Estimates, from a fitted model

Columns: ML-estimated volume per atom [Å³]; ML-estimated heat conductivity [W/(m K)]
SnH7Ag3NS5F = 15.14 0.54
nickel hydride (Ni17H13) = 7.04 34
Tm-Pt-Bi compound TmPtBi [F-43m] = 23.9 2.5
Sc2HgO4 = 12.91 4.2
EuY2Si3O10 [P21/m] = 13.14 3.4
K2PtIO4F3 = 16.07 1.0
CdSnSe4Ag2 = 27.4 0.8
Se2Cl = 28.3 1.3
Br(P2Co3)2 = 12.71 5.6
SrFePb2S2O10 = 13.86 1.3
Na2O7SrTa2 = 13.15 2.0
Yb-Co-Ni compound Yb2Co6Ni19 = 11.96 47
SrCu3Ge4S12 [Im-3] = 21.6 1.1
O8H5BrCl3N3 = 13.73 1.3
H5PBrNO3 = 11.24 1.0
Cs2LiFeC6O6 = 16.27 1.8
Ho-Mn-Al compound HoMn2Al2 = 17.68 10
RbVH2O9S2 = 12.83 1.5
Sm2GeZnO6 = 11.70 3.2
CaEuGe6 [Pm-3m] = 21.0 9
Cl2Cu2Na2O7P2 = 13.89 2.8
Sc2Ge4Re3 = 16.03 5.3
TlAsPbSe3 = 28.1 0.43
Ca-Sn-Ru compound CaSn2Ru2 = 20.9 9
europium neodymium copper selenide (EuNdCuSe3) = 24.8 1.3
dysprosium gold silicide (Dy2Au3Si5) = 18.00 18
cerium platinum arsenide (CePtAs2) = 20.6 4.6
Tm-Sn-Ir compound TmSn2Ir3 = 18.50 13
K5SiAs3 [Pnma] = 31.1 0.9
HfB2C = 9.25 43
CeCoAsO = 16.84 4.0
zinc germanide (Zn3Ge) [R-3c] = 16.71 43